monoclinic Cu2AlZr9DyBa21 (space group C2/m) was studied in ML-r2SCAN, where its formation enthalpy equals 0.1 eV/atom.
orthorhombic Pd3Zn3VCa9Sr5 (space group Pmmm) was studied in ML-r2SCAN, where its formation enthalpy equals -0.2 eV/atom.